Approximate values from a learned model for possibly hypothetical materials (not simulated directly).

With ML-HSE06, we obtain for a N-for-O substitution (NO) in lead(II) titanate [I4/m] (remark: further charges may be stable) an E(+/0) - E$_{VBM}$ of 0.76 eV.

Calculations on P vacancy in MgGa6GeP8 [I-42m] with ML-HSE06 (remark: further charges may be stable) yield an E(+/0) - E$_{VBM}$ of 1.01 eV.

With ML-r2SCAN with HSE06 band edges, we obtain for an Al-for-Ge substitution (AlGe) in ordered Ge$_{0.3125}$Si$_{0.6875}$ [P1] (remark: further charges may be stable) an E(+/0) - E$_{VBM}$ of 0.01 eV.

With ML-r2SCAN with HSE06 band edges, we obtain for La on Ag's site in AgAl3As2Se2 [P-4m2] (remark: further charges may be stable) an E(+/0) - E$_{VBM}$ of 1.78 eV.

With ML-r2SCAN with HSE06 band edges, we obtain for an Al-for-C substitution (AlC) in tetraboron carbide [Cm] (remark: further charges may be stable) an E(+/0) - E$_{VBM}$ of 1.68 eV.

With ML-r2SCAN with HSE06 band edges, we obtain for a B-for-Si substitution (BSi) in BaCa$_2$MgSi$_2$O$_8$ [P$\bar{3}$] (remark: further charges may be stable) an E(+/0) - E$_{VBM}$ of 0.89 eV.

Calculations on a Mo-for-As substitution (MoAs) in Ba$_3$As$_2$O [Pbam] with ML-r2SCAN with HSE06 band edges (remark: further charges may be stable) yield an E(+/0) - E$_{VBM}$ of 0.61 eV.

Calculations on Nb on Zr's site in TlZr3O8 [Fdd2] with ML-r2SCAN with HSE06 band edges (remark: further charges may be stable) yield an E(+/0) - E$_{VBM}$ of 2.03 eV.

With ML-HSE06, we obtain for Be on Si's site in Be4SiP4 [P-42m] (remark: further charges may be stable) an E(+/0) - E$_{VBM}$ of 0.07 eV.

Calculations on a vacant S site (VS) in AgCuIn$_2$S$_4$ [I$\bar{4}$] with ML-DD-RSH-CAM (remark: further charges may be stable) yield an E(+/0) - E$_{VBM}$ of 0.72 eV.

Calculations on a Ge-for-As substitution (GeAs) in Ag$_2$AsS$_3$ [Cc] with ML-r2SCAN with HSE06 band edges (remark: further charges may be stable) yield an E(+/0) - E$_{VBM}$ of 0.29 eV.

Calculations on In vacancy in InP [P63mc] with ML-HSE06 (remark: further charges may be stable) yield an E(+/0) - E$_{VBM}$ of 1.03 eV.

Calculations on a Fe-for-B substitution (FeB) in boron trisulfide [P$\bar{6}$c2] with ML-DD-RSH-CAM (remark: further charges may be stable) yield an E(+/0) - E$_{VBM}$ of 0.11 eV.

Calculations on Zr on La's site in LaAsO4 [P3121] with ML-DD-RSH-CAM (remark: further charges may be stable) yield an E(+/0) - E$_{VBM}$ of 6.14 eV.

With ML-DD-RSH-CAM, we obtain for Cl on O's site in Sr2MgTeO6 [C2/m] (remark: further charges may be stable) an E(+/0) - E$_{VBM}$ of 5.10 eV.

Calculations on a Nb-for-Hf substitution (NbHf) in BaHfN$_2$ [P4/nmm] with ML-DD-RSH-CAM (remark: further charges may be stable) yield an E(+/0) - E$_{VBM}$ of 2.27 eV.